Si(110) covered by CuTe, with S segregated at the interface was studied in ML-r2SCAN with HSE06 band edges (remark: this method failed a lab check), where its Schottky barrier Φn equals 0.36 eV.
a (101)-oriented GaRuCoHf surface [Cm, no. 8] was studied in ML-r2SCAN, where its work function equals 4.28 eV.
Within ML-r2SCAN+rVV10, a neutral missing selenium atom (VSe) in PaMgRb2Se4 [P2/m, no. 10] (Se-rich limit) is found to have an energy of formation of 4.38 eV.
amorphous Pr0.6Hf0.4Si1.24Ta0.31 on SiGe3 was studied in ML-r2SCAN with hybrid band edges (remark: a learned potential made the glass; this method failed a lab check; 4f levels left out), where its CBO (insulator relative to the semiconductor) equals 1.37 eV.